ML-r2SCAN+rVV10 gives C₁₀H₁₈N₄O₆ in P1̄ a Young's modulus of 20.2 GPa.